ML estimates for materials that may not exist (not simulated directly)

With ML-r2SCAN, we obtain for NdGd3Cd3In9 (R3m) a room-temperature resistivity of 43 μΩ·cm.